Rb2PdH4 (Cm); ML-DFT (r2SCAN); conduction-band effective mass 1.05 m₀
monoclinic Tl2Se2S (P2_1/c); ML-r2SCAN and r2SCAN+rVV10; static εr 28.2
PdTe2 contact to Ge(110); ML-r2SCAN with HSE06 band edges (remark: this method failed a lab check); Ec − EF at the interface 0.57 eV
monoclinic CeVSe4F (C2/m); ML-DFT (r2SCAN); conduction-band effective mass 12.5 m₀
amorphous As0.6S0.27Te0.09Ga0.04; ML-r2SCAN+D3 (remark: a learned potential made the glass); form. energy 0.00 eV atom⁻¹
cubic Li2PtCl6 (Fm-3m); ML-r2SCAN+rVV10; modulus of elasticity in shear 13.7 GPa
NaFe4As12 (Im-3); ML-DFT (r2SCAN); predicted band gap 0.00 eV
MgBeS2 (I-42d), (102) surface; ML-DFT (r2SCAN); surface energy γ 0.66 J/m^2
monoclinic Ba2PaSb3 (C2/m); ML-r2SCAN+rVV10; bulk modulus B0 44.2 GPa
cubic SrTa4In (F-43m); ML-DFT (r2SCAN); intraband plasma frequency 3.32 eV
amorphous silicon magnesium oxynitride (Si0.67Mg0.33O0.636N0.689); ML-r2SCAN with HSE06's shift (remark: a learned potential made the glass; this method failed a lab check); predicted Tauc gap energy ET 4.97 eV
orthorhombic SrSiNCl3OF2 (Aea2); ML-optB86b-vdW; predicted band gap 2.93 eV
monoclinic TlAcGeS4 (1 0 0) (P2_1/m); ML-RPBE; *CH3 adsorption energy ΔE from RPBE 1.86 eV
rhombohedral SiBCP (R3m); ML-DFT (r2SCAN) (remark: without LO-TO splitting); highest optical phonon frequency at Γ 920 cm^-1
orthorhombic Fe4Se3 (Pnnm), temperature: 300; ML-DFT (r2SCAN); direction-averaged phonon thermal conductivity of the isotopically pure crystal at 300 K from the Boltzmann transport equation with r2SCAN 1.55 W/(m·K)
tetragonal Ag2ZnSiTe4 (I-4), hydrogen in an interstitial position, defect formation energy minimized over growth conditions; ML-r2SCAN+rVV10 with HSE06 band edges (remark: further charges may be stable); energy of defect formation with the Fermi level at the gap centre 1.62 eV